crystal; symmetry; system; theory; remark; result
diamond(111)–Zr2Pd interface; -; -; ML-DFT-r2SCAN; -; γ_int 2.3 J m⁻²
Pa1 S3 Sc8 Se4; No. 166; -; ML-DFT-r2SCAN; -; incompressibility 91 GPa
Co2 Ni1 Pt5; No. 139; -; ML-DFT-r2SCAN; -; shear modulus μ 101 GPa
As1 Bi1 Mn2 O6; No. 62; -; ML-r2SCAN+U and HSE06; -; static relative permittivity 14
Na1 O8 Ta3; No. 15; point defect Ta_i, optimal growth conditions for forming the defect; ML-r2SCAN with HSE06 band edges; further charges may be stable; E_form (EF at midgap) -2.7 eV
Ca1 Mg3 N4 W1; No. 88; point defect Mg_Ca, optimal growth conditions for forming the defect; ML-r2SCAN with HSE06 band edges; further charges may be stable; E_form (EF at midgap) 0.6 eV
Be1 Cd1 S2; No. 122; temperature: 300; ML-DFT-r2SCAN; -; isotropic average of the lattice thermal conductivity tensor at 300 K without isotopic disorder (phonon Boltzmann equation, r2SCAN meta-GGA) 10 W/(m K)
Ag1 O10 Sc2 Ta1 Te2; No. 2; (10-1) slab; ML-DFT-r2SCAN; -; ionisation energy 5.7 eV